Approximate values: calculated results with some random noise added.

For a system consisting of interstitial tungsten (W_i) diffusion in tetragonal GeO2 (P42/mnm, rutile, triply positive, unpaired electrons: 1), the approximate r²SCAN 3D migration energy Em (upper bound) is about 2.82 eV.
In this work, the 3D migration energy Em (upper bound) for interstitial gold (Au_i) diffusion in tetragonal GeO2 (P42/mnm, rutile, singly positive) at the approximate r²SCAN level is about 1.1 eV.
Density functional theory with approximate r²SCAN puts the 3D migration energy Em (upper bound) for interstitial potassium (K_i) diffusion in hexagonal BeO (P63mc, wurtzite, singly positive) at 1.32 eV.
Property: upper-bound estimate of the (1 0 0) in-plane migration energy barrier; system: diffusion of the Sc_Al-Va_Al complex in monoclinic Al2O3 (C2/m, θ-phase, triply negative); approximate r²SCAN value: 2.82 eV.
System: diffusion of the Al_Ga-Va_Ga complex in hexagonal GaN (P63mc, wurtzite, triply negative); functional: approximate r²SCAN; 3D migration energy Em (upper bound): 2.45 eV.
What does approximate r²SCAN give for the 3D migration energy Em (upper bound) of interstitial nickel (Ni_i) diffusion in hexagonal ZnO (P63mc, wurtzite, doubly positive, unpaired electrons: 2)? 1.50 eV.
Note on interstitial titanium (Ti_i) diffusion in hexagonal GaN (P63mc, wurtzite, triply positive, unpaired electrons: 1): 3D migration energy Em (upper bound) with approximate r²SCAN is about 2.06 eV.
This section concerns interstitial arsenic (As_i) diffusion in orthorhombic Si2N2O (Cmc21, orthorhombic, singly negative), whose 3D migration energy Em (upper bound) in approximate r²SCAN is about 3.2 eV.
Going by approximate r²SCAN, the 3D migration energy Em (upper bound) for interstitial molybdenum (Mo_i) diffusion in hexagonal AlN (P63mc, wurtzite, doubly positive, unpaired electrons: 2) should be about 2.60 eV.
Within the approximate r²SCAN approximation, the 3D migration energy Em (upper bound) for interstitial silicon (Si_i) diffusion in hexagonal WSe2 (P63/mmc, bulk 2H, doubly positive) takes the value about 2.21 eV.
Estimated 3D migration energy Em (upper bound) for diffusion of the As_N-Va_N complex in hexagonal BN (P63/mmc, hexagonal, singly positive) (approximate r²SCAN): 4.88 eV.
We consider interstitial gallium (Ga_i) diffusion in monoclinic ZrO2 (P21/c, monoclinic, triply positive), for which the approximate r²SCAN 3D migration energy Em (upper bound) is 2.63 eV.
The entry for Sc migration by the vacancy mechanism in La2O3 (P-3m1, hexagonal, on La's site, paired with a vacancy of La, charge -3) records the approximate r²SCAN 3D migration energy Em (upper bound) as about 1.9 eV.
